Q: What does ML-r2SCAN+rVV10 give for non-crystalline Sb37Se38Si14Te11 (remark: a learned potential made the glass)?
A: The mass density (ρ) is 4.8 g/cm3.

Q: What does ML-r2SCAN+rVV10 give for non-crystalline Hf0.58La0.27Al0.15O1.79 (remark: a learned potential made the glass)?
A: The mass density (ρ) is 7.7 g/cm3.

Q: What does ML-r2SCAN+rVV10 give for non-crystalline Si0.72Al0.28OxNy (N/(N+O) = 0.43) (remark: a learned potential made the glass)?
A: The mass density (ρ) is 2.8 g/cm3.

Task: estimate the ML-r2SCAN+rVV10 result for amorphous Si56B18Mg16Ca10 oxide (remark: a learned potential made the glass).
Answer: mass density (ρ) 2.4 g/cm3

Task: estimate the ML-r2SCAN+rVV10 result for non-crystalline Ge39Sb4Se32Te25 (remark: a learned potential made the glass).
Answer: mass density (ρ) 5.0 g/cm3

Q: What does ML-DFT (r2SCAN) give for amorphous Co61B27Si12 (remark: a learned potential made the glass)?
A: The mass density (ρ) is 7.5 g/cm3.

Task: estimate the ML-r2SCAN+rVV10 result for non-crystalline Hf0.9La0.1OxNy (N/(N+O) = 0.14) (remark: a learned potential made the glass).
Answer: mass density (ρ) 9.3 g/cm3

Task: estimate the ML-r2SCAN+rVV10 result for non-crystalline Zn0.62In0.22Ga0.16O1.19 (remark: a learned potential made the glass).
Answer: mass density (ρ) 5.8 g/cm3